Machine-learning estimates, not calculations

α-Al2O3, complex of phosphorus at an aluminum site and a missing oxygen atom | ML-predicted HSE06 | energy released by the reaction P_Al(-1) + v_O(0) → P_Al–v_O(-1) 1.98 eV